Estimated by a model fitted to DFT

ML-predicted HSE06 run on wurtzite AlN, Re_Al substitution next to a vacant nitrogen site (remark: shallow levels aren't counted) finished: transition level above valence band (+3/+2) = 1.15 eV
estimated HSE06 run on hafnon, HfSiO4, interstitial Na atom adjacent to the Cd_Si substitutional defect (remark: shallow levels aren't counted) finished: -1/-3 level relative to the VBM = 6.86 eV